| Formula | Symmetry | Theory | Remark | Result |
|---|---|---|---|---|
| CuBi2O4 | No. 80 | ML-r2SCAN | - | Young modulus 75 GPa |
| Ca2Au4ZnGe3 | R3 | ML-r2SCAN | - | absorption cross section per unit volume of a small sphere in water from 700 to 1350 nm 6.71 μm²/μm³ |
| SrFe5P2 | No. 71 | ML-r2SCAN | - | ρλ along the worst axis 39.4 ×10⁻¹⁶ Ω m² |
| AlCr7Ni7RuO16 | No. 66 | ML-r2SCAN | - | plasma frequency along the direction where it is highest 1.44 eV |
| film of Cr (110) on SnO2 (100) (rutile structure) | - | ML-r2SCAN+rVV10 | this method failed a lab check | work of adhesion W_ad (at most 2γ_metal) 3.30 J/m^2 |
| NdAgO2 | R-3m | ML-r2SCAN shifted to the HSE06 gap | - | optical absorption coefficient for vertical transitions at a wavelength of 589 nm 0.0 per μm |
| HfMn5In4 | No. 123 | ML-r2SCAN | - | elastic anisotropy (universal index) 0.88 |
| La2IrPtZn4 | No. 38 | ML-r2SCAN | - | ρ_0λ along the best axis 12.9 ×10⁻¹⁶ Ω m² |